Task: estimate the ML model of a dielectric-dependent hybrid + spin-orbit coupling result for a Na₀.₅Ag₀.₅NbO₃/PbHfO₃ heterostructure on BiSc₀.₇₅In₀.₂₅O₃(001) (remark: this method failed a lab check).
Answer: barrier height for holes going from Na₀.₅Ag₀.₅NbO₃ to PbHfO₃ -0.21 eV

Task: estimate the ML-r2SCAN meta-GGA result for ScTa₄Ru₅ (P4/mmm).
Answer: bulk modulus K 233 GPa

Q: What does ML-DFT (PBEsol) give for a (100) slab of Sr₂RhH₆ (Fm3̄m)?
A: The γ_surf is 0.63 J m-2.

Q: What does ML-r2SCAN+rVV10 give for Y₆MgTe₅ (C2/m)?
A: The bulk modulus K is 61 GPa.